A fitted model's guesses for known or invented materials (not first-principles results)

According to ML-r²SCAN, Fe<sub>2</sub>Zn<sub>3</sub> (space group R-3c, rhombohedral) has a plasma frequency of 4.47 eV. At the ML-r²SCAN level, the (213) surface of Y7Ag3 (space group I41md) shows a surface energy of 1.09 J/m². At the ML-r²SCAN level, a (11-1)-oriented KH<sub>2</sub>Cl<sub>3</sub> surface (space group C2/c, monoclinic) shows a surface energy of 0.09 J/m². At the ML-r²SCAN level, Hf<sub>2</sub>Au<sub>2</sub>Al (space group P4mm, tetragonal) shows a predicted band gap of 0.00 eV. At the ML-HSE06 level, P at the Si position in SiSeS (space group P2<sub>1</sub>/c, monoclinic) (remark: further charges may be stable) shows a transition level above valence band (+1/0) of 1.98 eV. At the ML-r²SCAN level, K4ThPu3S8 (space group R-3m) shows a resistivity at 300 K of 107 μΩ cm. According to ML-HSE06 + SOC, Al<sub>0.1875</sub>Ga<sub>0.8125</sub>As<sub>0.6875</sub>P<sub>0.3125</sub>/Al<sub>x</sub>Ga<sub>1−x</sub>As (x = 0.125), coherently strained to (001)-oriented GaAs (remark: this method failed a lab check) has a hole barrier from the first layer into the second of -0.13 eV. According to ML-r2SCAN+rVV10 with HSE06 band edges, wurtzite-structured BeO(10−10) with an Ag(001) overlayer has an electron barrier of 5.08 eV. According to ML-r²SCAN, Ta6TiNi (space group I4/mmm) has an energy of formation of -0.03 eV per atom. At the ML model of a dielectric-dependent hybrid + SOC level, PbZrO<sub>3</sub>/LaScO<sub>3</sub>, coherently strained to (001)-oriented BaSnO<sub>3</sub> (remark: this method failed a lab check) shows a hole barrier from the first layer into the second of 0.78 eV. At the ML-r2SCAN+rVV10 level, P212121 GeF2(101) on F-43m GaP(100), fit 2 (remark: this method failed a lab check) shows a work of separation of 0.76 J/m². According to ML-r2SCAN with HSE06 band edges, α-Ga<sub>2</sub>O<sub>3</sub>(0001) contacted by YPt<sub>3</sub> (remark: this method failed a lab check) has an electron barrier of 0.70 eV. At the ML-r2SCAN+rVV10 level, C<sub>14</sub>H<sub>16</sub>O<sub>4</sub>Se (space group C2/c, monoclinic) shows a hole mass of 8.4 m_e. According to ML-RPBE, the (11-21) surface of MgScZn3Ru2 (space group P3m1) has an adsorption energy of S by RPBE of -2.14 eV. At the ML-r2SCAN+rVV10 level, the (102) surface of TlAlP2 (space group I-42d) shows a surface energy of 0.86 J/m². At the ML-r2SCAN+rVV10 level, Hf4H7CdN3O6Si (space group P-1) shows a bulk modulus of 72 GPa.